Estimates for ideal, clean interfaces

{"formula": "D022 NbGa3(001) grown on orthorhombic Zn2SnO4(001) [spinel (100)]", "xc": "surrogate r2SCAN+rVV10", "remark": "this method failed a lab check: work of separation", "separation work [J/m2]": 1.54}
{"formula": "fluorite-type NiSi2(110) grown on tetragonal Mo2B(101)", "xc": "surrogate r2SCAN+rVV10", "separation work [J/m2]": 4.19}